A fitted model's guesses for possibly hypothetical materials (not first-principles results):

Compound	Functional	Schottky barrier height for electrons [eV]
Ca(001) on MgGa2O4(001) (spinel structure)	ML-r²SCAN+rVV10 with HSE06 band edges	0.2
Ga (010) coating on ZnWO₄ (010)	ML-r²SCAN+rVV10 with HSE06 band edges	0.5
CuAu (101) coating on baddeleyite-type HfO₂ (001)	ML-r²SCAN+rVV10 with HSE06 band edges	1.9
Ir (111) coating on LiTaO₃ (112̄0)	ML-r²SCAN+rVV10 with HSE06 band edges	2.0
Zr(0001) on SiC(10−10) (4H structure)	ML-r²SCAN+rVV10 with HSE06 band edges	1.5
Al (111) coating on KMgF₃ (110)	ML-r²SCAN+rVV10 with HSE06 band edges	2.5
TiN (001) coating on MgWO₄ (1̄11)	ML-r²SCAN+rVV10 with HSE06 band edges	0.4
In (101) coating on α-silicon nitride-type Si₃N₄ (101̄0)	ML-r²SCAN+rVV10 with HSE06 band edges	3.9
Zn(0001) on SiO2(001) (α-cristobalite structure)	ML-r²SCAN+rVV10 with HSE06 band edges	3.2
Cd(0001) on Y2SiO5(−111) (X2 oxyorthosilicate structure)	ML-r²SCAN+rVV10 with HSE06 band edges	2.8
Rh (111) coating on Zr-terminated CaZrO₃ (010)	ML-r²SCAN+rVV10 with HSE06 band edges	2.7
Rh (001) coating on Y₂SiO₅ (1̄11)	ML-r²SCAN+rVV10 with HSE06 band edges	3.4
TiN (001) coating on corundum-type Al₂O₃ (112̄0)	ML-r²SCAN+rVV10 with HSE06 band edges	2.5
Ni (111) coating on Ta₃N₅ (110)	ML-r²SCAN+rVV10 with HSE06 band edges	0.5
TiAl (101) coating on Sc₂Si₂O₇ (110)	ML-r²SCAN+rVV10 with HSE06 band edges	1.5
TiN (001) coating on SrO-terminated SrTiO₃ (001)	ML-r²SCAN+rVV10 with HSE06 band edges	0.1
Co(0001) on Li3PO4(010) (lithiophosphate structure)	ML-r²SCAN+rVV10 with HSE06 band edges	4.3
Bi (0001) coating on SrO-terminated SrTiO₃ (001)	ML-r²SCAN+rVV10 with HSE06 band edges	2.1
W (110) coating on Li₂SiO₃ (100)	ML-r²SCAN+rVV10 with HSE06 band edges	2.6
TiN(001) on LiYF4(112) (scheelite structure)	ML-r²SCAN+rVV10 with HSE06 band edges	2.7
Al (111) coating on polar orthorhombic hafnia-type ZrO₂ (110)	ML-r²SCAN+rVV10 with HSE06 band edges	1.3
Zn (0001) coating on SnO (001)	ML-r²SCAN+rVV10 with HSE06 band edges	-0.3
La(111) on PbF2(111) (fluorite structure)	ML-r²SCAN+rVV10 with HSE06 band edges	1.6
Cr (110) coating on LiGaO₂ (100)	ML-r²SCAN+rVV10 with HSE06 band edges	1.1